Machine-learning estimates for possibly hypothetical materials (not calculations)

compound  symmetry  theory  spin-splitting coefficient α for conduction electrons [eV Å]
SrC2  C2/m  ML-r2SCAN + SOC  0.000
Cs4CdGe2S7  Pmm2  ML-r2SCAN + SOC  0.060
B14Se5  P21/m, No. 11  ML-r2SCAN + SOC  0.000
CuAlSe4 (copper aluminum selenide)  Pnma, No. 62  ML-r2SCAN + SOC  0.000
Ag4Br32Cd7Fr12Sr  Cm, No. 8  ML-r2SCAN + SOC  0.069
CdBi2F8 (cadmium bismuth fluoride)  C2/m, No. 12  ML-r2SCAN + SOC  0.000
K3LaU2O9 (potassium lanthanum uranium oxide)  P63/mmc, No. 194  ML-r2SCAN + SOC  0.000
ClH3O3Zn2  Pnma, No. 62  ML-r2SCAN + SOC  0.000